Estimates from a network trained on simulations.

[ML-r2SCAN+rVV10 with HSE06 band edges] interface between Pt3Sn(111) and ZnGa2O4(001): electron barrier = 1.52 eV
[ML-r2SCAN+rVV10 with HSE06 band edges] Mg(0001) on Ga2O3(0001) (corundum structure): electron barrier = 0.24 eV
[ML-r2SCAN+rVV10 with HSE06 band edges] interface between CuAu(101) and CeO2(110): electron barrier = 1.07 eV
[ML-r2SCAN+rVV10 with HSE06 band edges] interface between Au(111) and La-ended La2SiO5(010): electron barrier = 3.36 eV
[ML-r2SCAN+rVV10 with HSE06 band edges] interface between CuZn(110) and CdF2(110): electron barrier = 0.55 eV
[ML-r2SCAN+rVV10 with HSE06 band edges] interface between CuAu(101) and Bi2O3(010): electron barrier = 1.41 eV
[ML-r2SCAN+rVV10 with HSE06 band edges] interface between Os(0001) and La-ended La2SiO5(010): electron barrier = 2.72 eV
[ML-r2SCAN+rVV10 with HSE06 band edges] interface between Pb(111) and La2O3(0001): electron barrier = 2.21 eV
[ML-r2SCAN+rVV10 with HSE06 band edges] interface between Zn(0001) and BaO-ended BaSnO3(001): electron barrier = -0.26 eV
[ML-r2SCAN+rVV10 with HSE06 band edges] K(110) on LaAlO3(10−14) (rhombohedral perovskite structure): electron barrier = 0.49 eV
[ML-r2SCAN+rVV10 with HSE06 band edges] interface between Co(0001) and Li3PO4(110): electron barrier = 4.71 eV
[ML-r2SCAN+rVV10 with HSE06 band edges] W(110) on Ga2O3(01−12) (corundum structure): electron barrier = 0.86 eV